Estimates from a network trained on simulations (not simulated directly)

According to ML-r2SCAN+rVV10 with HSE06 band edges, monolayer MoSSe (Se side down) on ZrSiS (remark: this method failed a lab check) has an n-type Schottky barrier of 1.25 eV.

At the ML-r2SCAN+rVV10 with HSE06 band edges level, Pd(001) on SnO(001) (litharge structure) shows an n-type Schottky barrier of 0.01 eV.

According to ML-r2SCAN+rVV10, the Eu–Ge antisite pair in EuGeP (P4/nmm) (charge: 0) has a formation energy of a close antisite pair of 3.50 eV.

At the ML-r2SCAN level, SeAl₂(211) surface (Fd-3m) shows a surface energy of 0.40 J/m².

According to ML-HSE06, YSiAlOx glass (Y:Si:Al = 45:30:25) (remark: a learned potential made the glass) has a predicted bandgap with tail states of 5.53 eV.

At the ML-r2SCAN level, the Al–Ca antisite pair in C12A7 electride (C12A7:e-) (charge: 0) shows a formation energy of a close antisite pair of 3.57 eV.

At the ML model of a dielectric-dependent hybrid + spin-orbit coupling level, SrHf0.5Sn0.5O3/AgNbO3 on BaHf0.75Sn0.25O3(001) (remark: this method failed a lab check) shows a CBO (AgNbO₃ relative to SrHf₀.₅Sn₀.₅O₃) of -2.98 eV.

According to ML-r2SCAN+rVV10, Cu₄AlRb₃K₂P₄ (R-3m) has an electron band mass of 0.49 mₑ.

At the ML-r2SCAN level, ordered Ba₀.₁₂₅Ca₀.₈₇₅PoO₃(101) surface (C2) (from the bulk band edges) shows an ionization energy of 5.07 eV.

According to ML-r2SCAN+rVV10, C₂₄F₂₆Cl₂Si₂ (P-1) has an electron band mass of 4.3 mₑ.

At the ML-r2SCAN level, BiAc₂LiO₆ (P2₁/c) shows a formation enthalpy of -2.57 eV/atom.

According to ML-r2SCAN, NaYAg3Sc3S8 (R-3m) has an electron band mass of 1.14 mₑ.

According to ML-r2SCAN with HSE06 band edges, 3C-SiC(001) covered by V₂AlC (remark: this method failed a lab check) has an n-type Schottky barrier of 0.30 eV.

At the ML-r2SCAN level, Al-Si-O-N glass (cation ratio Al:Si = 58:42, N/(N+O) = 0.36) (remark: a learned potential made the glass) shows a predicted bandgap with tail states of 3.36 eV.

At the ML-r2SCAN level, amorphous SiO2/HfO2 with an oxide layer of 75% Mo and 25% Mg (remark: a learned potential made the glass; this method failed a lab check; the HfO2 is largely crystalline) shows a threshold-voltage change (ΔVTH) of -0.246 V.

At the ML-HSE06 level, AgBi₃O₁₀P₂ (P1) shows a predicted electronic band gap of 3.65 eV.

According to an ML model of a dielectric-dependent hybrid + spin-orbit coupling, the junction between K₀.₅Na₀.₅Ta₀.₇₅Sb₀.₂₅O₃ and BiAlO₃ (substrate: SrHf₀.₅Ti₀.₅O₃(001)) (remark: this method failed a lab check) has a VBO (K₀.₅Na₀.₅Ta₀.₇₅Sb₀.₂₅O₃ relative to BiAlO₃) of -0.79 eV.

At the ML-HSE06 level, Cr_Cu in AlZn₂CuSe₄ (I-42m) (remark: further charges may be stable) shows a trap level Et − Ev (0/1+) of 1.08 eV.

At the ML model of a dielectric-dependent hybrid + spin-orbit coupling level, the junction between LaScO₃ and BaZr₀.₅Sn₀.₅O₃ (substrate: PrScO₃(001)) (remark: this method failed a lab check) shows a VBO (LaScO₃ relative to BaZr₀.₅Sn₀.₅O₃) of 0.58 eV.

According to ML-r2SCAN, ordered Ta₀.₈₇₅Nb₀.₁₂₅CoSn (F-43m) has a G-modulus of 88 GPa.

At the ML-r2SCAN+rVV10 with HSE06 band edges level, Se_S in Sr₆SeS₅ (C2/m) (remark: further charges may be stable) shows a trap level Et − Ev (0/1+) of 0.03 eV.

According to ML-r2SCAN, GaN(0001) covered by Pd₃Pb has an interfacial energy per unit area (γ_int) of 1.16 J/m².

At the ML-r2SCAN level, Pt₂BaH₂(01-11) surface (P-3m1) shows a surface energy of 0.48 J/m².

At the ML-r2SCAN+rVV10 level, GaAgSr(112) surface (Pnma) shows an electron work function of 3.11 eV.